Estimated by a model fitted to DFT

{"formula": "film of TiSi2(001) [Cmcm] on orthorhombic MoGe2(101)", "xc": "estimated r2SCAN+rVV10", "work of separation per unit area [J/m^2]": 2.5}
{"formula": "film of cubic Na(100) on orthorhombic Sr3As4(110)", "xc": "estimated r2SCAN+rVV10", "remark": "this method failed a lab check: work of separation", "work of separation per unit area [J/m^2]": 0.6}
{"formula": "film of cubic LaSe(100) on hexagonal MgB2(10-11)", "xc": "estimated r2SCAN+rVV10", "work of separation per unit area [J/m^2]": 1.3}
{"formula": "film of cubic TmIn3(111) on hexagonal MnSb(10-10)", "xc": "estimated r2SCAN+rVV10", "work of separation per unit area [J/m^2]": 1.4}
{"formula": "film of hexagonal Ru(0001) on cubic Pd3Sn(111)", "xc": "estimated r2SCAN+rVV10", "work of separation per unit area [J/m^2]": 3.9}
{"formula": "P63mc BeO(11-20) on P21/c TaON(11-1)", "xc": "estimated r2SCAN+rVV10", "work of separation per unit area [J/m^2]": 1}
{"formula": "film of cubic ErSb(100) on orthorhombic Nb2B3(111)", "xc": "estimated r2SCAN+rVV10", "work of separation per unit area [J/m^2]": 2}
{"formula": "film of tetragonal TiSb2(110) on monoclinic AlNbO4(001)", "xc": "estimated r2SCAN+rVV10", "remark": "this method failed a lab check: work of separation", "work of separation per unit area [J/m^2]": 0.4}
{"formula": "film of cubic PrHg(110) on cubic V(110)", "xc": "estimated r2SCAN+rVV10", "work of separation per unit area [J/m^2]": 2.8}
{"formula": "film of orthorhombic CuSe2(010) on tetragonal Cu2ZnGeS4(001)", "xc": "estimated r2SCAN+rVV10", "remark": "this method failed a lab check: work of separation", "work of separation per unit area [J/m^2]": 0.5}
{"formula": "film of orthorhombic DyCl3(001) on cubic CdSe(110)", "xc": "estimated r2SCAN+rVV10", "work of separation per unit area [J/m^2]": 0.2}
{"formula": "film of tetragonal Sn(110) on orthorhombic PtGe2(101)", "xc": "estimated r2SCAN+rVV10", "work of separation per unit area [J/m^2]": 1.6}